CdMgTe₂ (space group R3m), Te-on-Mg antisite (Te_{Mg}) / ML-DD-RSH-CAM (remark: further charges may be stable) / donor level (0/1+) above Ev: 0.86 eV
In2Se2S (space group I41md), Tm on In's site, in the growth that favours it most / ML-r2SCAN+rVV10 with HSE06 band edges (remark: further charges may be stable) / defect formation energy at mid-gap: 1.37 eV
AlZn (101) surface (space group I4̄2m) / ML-r2SCAN+rVV10 / vacuum work function: 4.28 eV
BiGa(BO₃)₂ (111̄) surface (space group P1̄), from the bulk band edges / ML-HSE / E_vac − E_VBM: 7.69 eV
BiInS₃ (space group Pnma), Mg atom occupying an In lattice site (Mg_{In}), at the allowed chemical potentials that minimize its formation energy / ML-r2SCAN+rVV10 with HSE06 band edges (remark: further charges may be stable) / defect formation energy at mid-gap: 0.41 eV
La₅Fe₃Ni₄As₁₀ (space group Pmma) / ML-r2SCAN+rVV10 / K0: 96 GPa
Sr3VNb2O9 (space group C2/c), neutral Nb vacancy, Nb-rich / ML-r²SCAN / ΔEf: 4.29 eV
interface between RhSb and GaAs(110) / ML-r2SCAN with HSE06 band edges (remark: this method failed a lab check) / ΦBn: 0.73 eV